Within ML-RPBE, the (11-20) Sc2TeS surface [R3m, rhombohedral] is found to have an adsorption energy of OH by RPBE of -2.21 eV.
Within an ML model of the study of adsorption in HSE06 (starting from r²SCAN's structures), the (100) GaAl2Mg3 surface [P21/c, monoclinic] is found to have an adsorption energy of CO by HSE06 of -0.44 eV.
Within an ML model of the study of adsorption in HSE06 (starting from r²SCAN's structures), the (210) FeMn2Cr surface [Fm-3m, cubic] is found to have an adsorption energy of H by HSE06 of -0.77 eV.
Within an ML model of the study of adsorption in HSE06+D4 (starting from r²SCAN's structures), the (201) surface of Fe3GaAl2 [P4/mmm] is found to have an adsorption energy of F by HSE06+D4 of -1.08 eV.
Within an ML model of the study of adsorption in HSE06+D4 (starting from r²SCAN's structures), the (210) Rh6Mn2B surface [Fm-3m, cubic] is found to have an adsorption energy of H by HSE06+D4 of -0.89 eV.
Within ML-r2SCAN, the (111) Al16Co7Sc6 surface [Fm-3m, cubic] is found to have an adsorption energy of OOH by r2SCAN of 1.40 eV.
Within an ML model of the study of adsorption in HSE06 (starting from r²SCAN's structures), the (11-24) ScInO3 surface [P63/mmc, hexagonal] is found to have an adsorption energy of CH3 by HSE06 of 0.70 eV.
the (100) CoLu surface [Pm-3m, cubic] was studied in ML-r2SCAN, where its adsorption energy of S by r2SCAN equals -3.61 eV.
Within ML-r2SCAN, the (10-12) Ta2CaN3 surface [P-3m1, trigonal] is found to have an adsorption energy of N2 by r2SCAN of -0.30 eV.
Within ML-RPBE, the (10-10) surface of W2Ni3B [P63/mmc] is found to have an adsorption energy of COOH by RPBE of -1.43 eV.
Within ML-RPBE, the (001) Sn2Ta6Ge9Sb surface [C2, monoclinic] is found to have an adsorption energy of S by RPBE of -1.29 eV.
the (100) AlGaAg surface [F-43m, cubic] was studied in an ML model of the study of adsorption in HSE06+D4 (starting from r²SCAN's structures), where its adsorption energy of CO by HSE06+D4 equals -0.48 eV.